Estimated by a model fitted to DFT

formula & symmetry & case & functional & remark & result \\
\hline
o-HfO2 & Pca21 & Cu(i)–W(Hf) complex & estimated HSE06 hybrid DFT & shallow levels aren't counted & (-2/0) CTL above the VBM 4.82 eV \\
3C-SiC & F-43m & As on C's site next to P on C's site & estimated HSE06 hybrid DFT & - & Eb ((As(C)–P(C))^•• from As(C)^• + P(C)^•, energy released on pairing) -0.5 eV \\